# Approximate values from a learned model for known or invented materials (not calculations)

At the ML-r²SCAN level, LiZr3SiSnAu (P-4) shows a free-carrier plasma frequency of 1.67 eV.

According to ML-r2SCAN+rVV10, amorphous Sn–Sb–Te (8 at.% Sn, 15 at.% Sb and 77 at.% Te) (remark: a learned potential made the glass) has a gravimetric density of 5.92 g/cm^3.

According to ML-r2SCAN+rVV10, Ti6Sn21Te44 (I-43m) has a compression modulus of 25.2 GPa.

According to ML-r²SCAN, CuVTe4 (Imma) has a predicted band-gap energy of 0.00 eV.